| formula | space group | functional | refractive index at 589 nm |
|---|---|---|---|
| Sr7CaMnTi7O24 | R3m, #160 | ML-r²SCAN+U shifted to the HSE06 gap | 2.3 |
| ordered Na0.5Li1.5BeGaF6 | Pmc21, #26 | ML-r²SCAN shifted to the HSE06 gap | 1.5 |